Machine-learning estimates, not calculations

According to surrogate HSE06, the O monovacancy as a nearest neighbour of the N-on-O substitution in baddeleyite-type HfO2 has an association energy for N_O(-1) + v_O(0) → N_O–v_O(-1) of 0.08 eV.